Estimated by a model fitted to DFT

At the surrogate r2SCAN+rVV10 level, a film of tetragonal Ba3SiO5(001) on cubic MgS(100) shows a work of separation of 0.7 J m⁻².
According to surrogate r2SCAN+rVV10, a film of orthorhombic BaAu2P4(001) on rhombohedral CaCN2(01-12) has a work of separation of 0.6 J m⁻².
At the surrogate r2SCAN+rVV10 level, a film of fcc Cu(100) on tetragonal Cr5B3(101) shows a work of separation of 4.2 J m⁻².
According to surrogate r2SCAN+rVV10, a film of fcc Co(100) on pyrochlore Bi2Ru2O7(111) has a work of separation of 2.5 J m⁻².